Output of a DFT surrogate (not simulated directly).

When monolayer SnO on Zn(0001) is calculated with ML-r2SCAN+rVV10, the unrelaxed W_sep is 0.40 J/m2. We ran ML-r2SCAN+rVV10 with HSE06 band edges on monolayer antimonene contacted by Cr(110) (remark: this method failed a lab check) and found that its φ_Bn is 0.82 eV. When Tb9Ru2Pt3 (space group Fddd) is calculated with ML-r2SCAN (remark: 4f levels left out), the predicted electronic band gap is 0.00 eV. When LaYTe(001) surface (space group P4/nmm) is calculated with ML-r2SCAN+rVV10, the vacuum work function is 2.45 eV. When a film of Cr(110) on FeB-structured TiSi(110) is calculated with ML-r2SCAN+rVV10 (remark: this method failed a lab check), the ideal work of separation is 3.51 J/m2. We ran ML-DD-r2SCANH with spin-orbit coupling on Na₂HgGeTe₄ (space group P4/nbm) and found that its predicted electronic band gap is 0.85 eV. We ran ML-r2SCAN+rVV10 on TiS₂ (space group P3̄m1) and found that its average linear thermal expansivity at T = 300 K is 19.3 10⁻⁶/K. When CrTi/amorphous Al₂O₃ is calculated with ML-r2SCAN (remark: a learned potential made the glass), the rigid work of separation is 3.62 J/m2. We ran ML-r2SCAN+rVV10 with HSE06 band edges on the tetragonal AgAuF₄(100)/orthorhombic MgGeN₂(010) interface and found that its hole barrier from AgAuF₄ into MgGeN₂ is 0.04 eV. We ran ML-r2SCAN on Sr₅NiPd₃Cu (space group Cmc2₁) and found that its predicted electronic band gap is 0.00 eV. When TeC₃O (space group P1) is calculated with ML-r2SCAN+rVV10, the effective mass of a hole (m*_h) is 0.59 m_0. We ran ML-r2SCAN on a neutral missing O atom in Ba₃TlRu₂O₉ (space group P6₃/mmc) (O-rich limit) and found that its formation energy E_f is 2.80 eV.